Estimated by a model fitted to DFT

TaB(001) (Cmcm)/GaPO4(0001) (P3121) stack
functional: ML-estimated r²SCAN+rVV10
remark: this method failed a lab check: work of separation
work of separation W_sep: 2.8 J m-2

Mo(110) (Im-3m)/SrCN2(11-20) (R-3m) stack
functional: ML-estimated r²SCAN+rVV10
remark: this method failed a lab check: work of separation
work of separation W_sep: 1.1 J m-2

ZrSi(010) (Cmcm)/LuIr2(100) (Fd-3m) stack
functional: ML-estimated r²SCAN+rVV10
work of separation W_sep: 4.3 J m-2

Ca(111) (Fm-3m)/LaRh2(111) (Fd-3m) stack
functional: ML-estimated r²SCAN+rVV10
work of separation W_sep: 1.8 J m-2

Cu3TaS4(110) (P-43m)/GaSb(110) (F-43m) stack
functional: ML-estimated r²SCAN+rVV10
work of separation W_sep: 0.6 J m-2

YSi(001) (Cmcm)/Bi4Se3(0001) (R-3m) stack
functional: ML-estimated r²SCAN+rVV10
work of separation W_sep: 1 J m-2

RbTbS2(0001) (R-3m)/NaBr(110) (Fm-3m) stack
functional: ML-estimated r²SCAN+rVV10
work of separation W_sep: 0.2 J m-2

Pd3Sn(110) (Pm-3m)/CaZrO3(010) (Pnma) stack
functional: ML-estimated r²SCAN+rVV10
remark: this method failed a lab check: work of separation
work of separation W_sep: 1.4 J m-2

Ti5Si4(001) (P41212)/ZrRu(100) (Pm-3m) stack
functional: ML-estimated r²SCAN+rVV10
work of separation W_sep: 4.9 J m-2

TmTl(110) (Pm-3m)/IrO2(101) (P42/mnm) stack
functional: ML-estimated r²SCAN+rVV10
work of separation W_sep: 3.8 J m-2

Cu6Sn5(100) (C2/c)/La2SiO5(10-1) (P21/c) stack
functional: ML-estimated r²SCAN+rVV10
remark: this method failed a lab check: work of separation
work of separation W_sep: 0.8 J m-2

BaNiO3(10-10) (P63/mmc)/As2SO6(001) (P21212) stack
functional: ML-estimated r²SCAN+rVV10
work of separation W_sep: 0.6 J m-2

Pt(110) (Fm-3m)/TaN(10-10) (P-6m2) stack
functional: ML-estimated r²SCAN+rVV10
work of separation W_sep: 3 J m-2

I222 Ag2BaSnS4(010) on P63/mmc MnTe(0001)
functional: ML-estimated r²SCAN+rVV10
work of separation W_sep: 1.1 J m-2

Mg(0001) on ZrC(110) (rock salt structure)
functional: ML-estimated r²SCAN+rVV10
remark: this method has passed no lab check, and failed one on pairs that react
work of separation W_sep: 2.7 J m-2

BaHI(001) (P4/nmm)/BeS(110) (F-43m) stack
functional: ML-estimated r²SCAN+rVV10
work of separation W_sep: 0.2 J m-2

Nb5Se4(110) (I4/m)/AlF3(10-14) (R-3c) stack
functional: ML-estimated r²SCAN+rVV10
remark: this method failed a lab check: work of separation
work of separation W_sep: 0.6 J m-2

CuAl(11-2) (C2/m)/Mg2Si(110) (Fm-3m) stack
functional: ML-estimated r²SCAN+rVV10
remark: this method failed a lab check: work of separation
work of separation W_sep: 2 J m-2

YIr2(100) (Fd-3m)/Cu(110) (Fm-3m) stack
functional: ML-estimated r²SCAN+rVV10
work of separation W_sep: 3.4 J m-2

Pn-3m Cu2O(111) on R-3m Ba3As2O8(0001)
functional: ML-estimated r²SCAN+rVV10
work of separation W_sep: 0.6 J m-2

YSb(100) (Fm-3m)/PdCoO2(01-15) (R-3m) stack
functional: ML-estimated r²SCAN+rVV10
work of separation W_sep: 2.2 J m-2

P63/mmc Mg(10-10) on Cmcm CaTi2O4(010)
functional: ML-estimated r²SCAN+rVV10
work of separation W_sep: 1.7 J m-2

Tl(0001) on Ta-ended TaN(0001) (ε-TaN structure)
functional: ML-estimated r²SCAN+rVV10
remark: this method has passed no lab check, and failed one on pairs that react
work of separation W_sep: 2.8 J m-2

SrTl(111) (Pm-3m)/ScAl3(111) (Pm-3m) stack
functional: ML-estimated r²SCAN+rVV10
work of separation W_sep: 1.8 J m-2

Zn(0001) on RhSi(001) (FeSi structure)
functional: ML-estimated r²SCAN+rVV10
remark: this method has passed no lab check, and failed one on pairs that react
work of separation W_sep: 1.8 J m-2

Ta2B(001) (I4/mcm)/BaHfN2(001) (P4/nmm) stack
functional: ML-estimated r²SCAN+rVV10
remark: this method failed a lab check: work of separation
work of separation W_sep: 1.3 J m-2

Pt2B(0001) (P63/mmc)/V2B3(010) (Cmcm) stack
functional: ML-estimated r²SCAN+rVV10
work of separation W_sep: 4.5 J m-2

Nb3Au(100) (Pm-3n)/PdHg(101) (P4/mmm) stack
functional: ML-estimated r²SCAN+rVV10
work of separation W_sep: 2.9 J m-2

Co2AlSi2(01-11) (P-3m1)/PbSe(100) (Fm-3m) stack
functional: ML-estimated r²SCAN+rVV10
remark: this method failed a lab check: work of separation
work of separation W_sep: 0.9 J m-2

Pt2Si3(0001) (P63/mmc)/FeF2(001) (P42/mnm) stack
functional: ML-estimated r²SCAN+rVV10
remark: this method failed a lab check: work of separation
work of separation W_sep: 1.5 J m-2

MnBi(10-10) (P63/mmc)/SnF3(100) (Fm-3m) stack
functional: ML-estimated r²SCAN+rVV10
remark: this method failed a lab check: work of separation
work of separation W_sep: 0.7 J m-2

Ce(111) deposited on Hf-terminated SrHfO3(010)
functional: ML-estimated r²SCAN+rVV10
remark: this method failed a lab check: a work of adhesion's change between two substrates
work of separation W_sep: 1.8 J m-2